Estimated by a model fitted to DFT

Formula	Functional	Remark	Result
orthorhombic CuTe(001)/MgCu2-type HfMo₂(100)	ML-r2SCAN+rVV10	-	separation work 2.5 J/m²
triclinic HfZrO₄(101) [baddeleyite (-101)]/rhombohedral NaLuS₂(0001)	ML-r2SCAN+rVV10	-	separation work 0.7 J/m²
cubic BP(110)/orthorhombic La₃TaO₇(001)	ML-r2SCAN+rVV10	-	separation work 0.9 J/m²
CsCl-type TbMg(100)/chalcopyrite CuAlTe₂(110)	ML-r2SCAN+rVV10	this method failed a lab check: work of separation	separation work 2.1 J/m²
Pm-3m LaSn3(111) on Fm-3m K2S(111)	ML-r2SCAN+rVV10	this method failed a lab check: work of separation	separation work 0.3 J/m²
cubic HoTl(110)/TiSi₂(010) [Cmcm]	ML-r2SCAN+rVV10	-	separation work 2.7 J/m²
tetragonal Hf₂Si(001)/tetragonal MgF₂(100)	ML-r2SCAN+rVV10	this method failed a lab check: work of separation	separation work 1 J/m²
tetragonal Hf₃Si₂(111)/monoclinic CuAl(101̄)	ML-r2SCAN+rVV10	-	separation work 3.2 J/m²
hexagonal close-packed Os(0001)/tetragonal TiAl(101)	ML-r2SCAN+rVV10	-	separation work 5.9 J/m²
defect chalcopyrite ZnIn₂Se₄(001)/tetragonal AlGaAs₂(001) [zincblende (100)]	ML-r2SCAN+rVV10	-	separation work 1.7 J/m²
tetragonal Pt₂Si(101)/cubic YZn(100)	ML-r2SCAN+rVV10	-	separation work 3.8 J/m²
I4/mmm Ba2SnO4(001) on I-4 Cu2ZnSnSe4(100)	ML-r2SCAN+rVV10	-	separation work 0.3 J/m²
α-Ga(100)/ζ-Fe2N-type W₂C(010)	ML-r2SCAN+rVV10	-	separation work 3.5 J/m²
cubic BaSnO₃(100)/cubic NaBr(110)	ML-r2SCAN+rVV10	-	separation work 0.9 J/m²
Pm-3m BaMoO3(100) on Pbam Bi2Al4O9(001)	ML-r2SCAN+rVV10	this method failed a lab check: work of separation	separation work 1.1 J/m²
full-Heusler Co₂FeAl(110)/hexagonal Hf₅Al₃N(101̄0)	ML-r2SCAN+rVV10	-	separation work 4 J/m²
TaN(101̄0) [P6̄m2]/orthorhombic Rb₂PtS₂(011)	ML-r2SCAN+rVV10	this method failed a lab check: work of separation	separation work 0.6 J/m²
tetragonal Ta₂Se(001)/hexagonal PbI₂(0001) [4H polytype]	ML-r2SCAN+rVV10	this method failed a lab check: work of separation	separation work 0.3 J/m²
orthorhombic BaPd(010)/hexagonal Ti₂InN(0001)	ML-r2SCAN+rVV10	-	separation work 1.4 J/m²
orthorhombic Nb₂C(100)/tetragonal Y₂BiO₂(001)	ML-r2SCAN+rVV10	-	separation work 2.4 J/m²
Td-TaIrTe₄(001)/orthorhombic ZnCl₂(100)	ML-r2SCAN+rVV10	this method failed a lab check: work of separation	separation work 0.4 J/m²
Os(0001) coating on Al-ended Nb₂AlC(0001)	ML-r2SCAN+rVV10	this method has passed no lab check, and failed one on pairs that react	ideal work of separation (W_sep) 4.7 J/m²
rock-salt NbN(100)/cubic CoAl(110)	ML-r2SCAN+rVV10	-	separation work 2.6 J/m²
tetragonal TiAl(101)/hexagonal Pt₂B(0001)	ML-r2SCAN+rVV10	-	separation work 4.9 J/m²
V(110) coating on SrMoO₃(110)	ML-r2SCAN+rVV10	this method has passed no lab check, and failed one on pairs that react	ideal work of separation (W_sep) 3.5 J/m²
Ta(110) coating on NaCl(110)	ML-r2SCAN+rVV10	this method failed a lab check: a work of adhesion's change between two substrates	ideal work of separation (W_sep) 0.7 J/m²
α-SeO₂(100)/cubic CaSe(100)	ML-r2SCAN+rVV10	-	separation work 0.4 J/m²
hexagonal LaCu₂(101̄0)/tetragonal CoSn₂(101)	ML-r2SCAN+rVV10	-	separation work 2.3 J/m²
cubic TmMg(100)/tetragonal TiGa₃(001)	ML-r2SCAN+rVV10	-	separation work 3.2 J/m²
cubic SrF₂(110)/tetragonal KN₃(112)	ML-r2SCAN+rVV10	-	separation work 0.6 J/m²
cubic LaCd(100)/P-Ti₃AlC(100)	ML-r2SCAN+rVV10	-	separation work 2.2 J/m²
P4/mmm CuAu(101) on Pnma FeB(210)	ML-r2SCAN+rVV10	-	separation work 2.5 J/m²